ML estimates for materials that may not exist

Q: What does ML-r²SCAN give for the (0001) face of hexagonal Al3Cu2La in P6/mmm?
A: The surface energy per unit area is 1.52 J/m^2.

Task: estimate the ML-r2SCAN+rVV10 with HSE06 band edges result for Sb(0001) on CuAlO2(01−12) (delafossite structure).
Answer: Schottky barrier Φ_n 1.86 eV

Q: What does ML-HSE give for amorphous As59Y41 oxynitride with 29% N (remark: a learned potential made the glass)?
A: The predicted electronic gap counting tail states is 3.69 eV.

Task: estimate the ML-r²SCAN result for rhombohedral TiSrN2 in R-3m.
Answer: ε(0) 204

Q: What does ML-r2SCAN+rVV10 with HSE06 band edges give for Mo(110)/AlPO4(10−12)?
A: The Schottky barrier Φ_n is 2.77 eV.

Task: estimate the ML-r²SCAN result for a dilute La impurity in cubic scandium in Im-3m.
Answer: solution energy E_sol (elemental solute reference) 0.67 eV

Task: estimate the ML-r²SCAN result for the (100) face of B1 potassium iodide.
Answer: E_vac − E_VBM 5.99 eV

Q: What does ML-r²SCAN give for the (10-10) face of rhombohedral Sn3C2N6 in R-3c?
A: The surface energy per unit area is 0.19 J/m^2.

Q: What does ML-r²SCAN give for a neutral B vacancy in B2S3 in R-3c (B-rich)?
A: The E_f is 2.09 eV.

Q: What does ML-r2SCAN+rVV10 give for Si13.5La11.6Al6.5Hf4.7O63.6 glass (remark: a learned potential made the glass)?
A: The Young's modulus is 87 GPa.

Task: estimate the ML-r2SCAN+rVV10 with HSE06 band edges result for P63/mmc C(0001) on F-43m AlAs(110) (remark: this method failed a lab check).
Answer: Schottky barrier Φ_n 0.83 eV

Task: estimate the ML-r²SCAN result for trigonal Nb5Ti5UGe6B2 in P3m1.
Answer: bulk modulus B 161 GPa

Q: What does ML-r2SCAN+rVV10 give for the (101) face of tetragonal ZnSm2BaSe5 in I4/mcm?
A: The surface energy per unit area is 0.70 J/m^2.

Task: estimate the ML-r²SCAN result for a neutral S-site vacancy in cubic manganese disulfide in Pa-3 (at the S-rich extreme).
Answer: E_f 1.18 eV

Q: What does ML-r²SCAN give for Sr2CaIrO6 in Fm-3m (at 300 K)?
A: The phonon thermal conductivity of the isotopically pure crystal is 2.24 W/m-K.

Task: estimate the ML-r2SCAN+rVV10 result for amorphous Si50C21H17N12 at 2.488 g/cm³ (remark: a learned potential made the glass).
Answer: energy of formation -0.08 eV per atom

Q: What does ML-r²SCAN give for rhombohedral MoVZn2LiO8 in R3?
A: The bulk modulus B is 42.5 GPa.

Q: What does ML-r2SCAN+rVV10 give for trigonal ordered Cs1.5Rb0.5LiP in P3m1?
A: The m_e* is 0.29 m₀.

Task: estimate the ML-r2SCAN+rVV10 result for rhombohedral CaPdF6(01-12) on wurtzite-derived Zn2PN3(100) (remark: this method failed a lab check).
Answer: interface separation energy 0.89 J/m^2

Task: estimate the ML-HSE06+SOC result for the interface of AlAsP (P content 75%) with HgCdS (Hg content 6.25%) on a (001) GaAs substrate (remark: this method failed a lab check).
Answer: valence band lineup (AlAs0.25P0.75 measured from Hg0.0625Cd0.9375S) 0.66 eV

Q: What does ML-r²SCAN give for a dilute Tl impurity in cubic titanium in Fm-3m?
A: The solution energy E_sol (elemental solute reference) is -0.37 eV.

Q: What does ML-r2SCAN with hybrid band edges give for a film of a-BeO0.86N0.1 on GaN (remark: a learned potential made the glass; this method failed a lab check)?
A: The conduction band lineup (Be1O0.86N0.1 measured from GaN) is 3.04 eV.

Task: estimate the ML-r²SCAN result for the (001) face of tetragonal Al2CoMn in P4/mmm.
Answer: surface energy per unit area 2.04 J/m^2

Q: What does ML-r2SCAN+rVV10 with HSE06 band edges give for monolayer BiOI on Rh(111) (remark: this method failed a lab check)?
A: The Schottky barrier Φ_n is -0.41 eV.